# Machine-learning estimates

calcium cadmium telluride CaCdTe2 in P-4m2, Te interstitial migration, path: the easiest by ML-r2SCAN+rVV10 on a learned potential's paths → migration barrier 0.3 eV
TiMnRhIr intermetallic in F-43m, Rh interstitial migration, path: the easiest by ML-r2SCAN on a learned potential's paths → migration barrier 0.5 eV
yttrium niobium oxide YNbO4 in P2/c, O diffusion via vacancies, ion charge: -2, path: the easiest by ML-r2SCAN on a learned potential's paths → migration barrier 0.9 eV
strontium copper telluride Sr2CuTe3 in Immm, Sr diffusion via vacancies, ion charge: 2, path: the easiest by ML-r2SCAN on a learned potential's paths → migration barrier 0.9 eV
scandium magnesium tin nitride Sc2MgSnN in P4/mmm, N diffusion via vacancies, path: the easiest by ML-r2SCAN on a learned potential's paths → migration barrier 3.4 eV
Ba2CrNi2O19Te6 in Pmn21, O diffusion via vacancies, ion charge: -2, path: the easiest by ML-r2SCAN+U on a learned potential's paths → migration barrier 0.7 eV
BHO3Sr in P21/c, O diffusion via vacancies, ion charge: -2, path: the easiest by ML-r2SCAN on a learned potential's paths → migration barrier 0.7 eV
AcGaO3 in R-3c, O migration by the vacancy mechanism, charge: -2, path: the easiest by ML-r2SCAN on a learned potential's paths → migration barrier 0.4 eV
magnesium molybdenum oxide MgMo2O7 in Pa-3, Mg diffusion via vacancies, ion charge: 2, path: the easiest by ML-HSE06 on a learned potential's paths → migration barrier 1.8 eV
gadolinium tungsten oxide Gd2W4O15 in P-1, W diffusion via vacancies, ion charge: 2, path: the easiest by ML-HSE06 on a learned potential's paths → migration barrier 2.2 eV
Gd4MgRh in F-43m, Rh migration by the vacancy mechanism, path: the easiest by ML-r2SCAN on a learned potential's paths → migration barrier 1.6 eV
Al3Zn2Mo3 intermetallic in P-3, Mo diffusion via vacancies, path: the easiest by ML-r2SCAN on a learned potential's paths → migration barrier 2.4 eV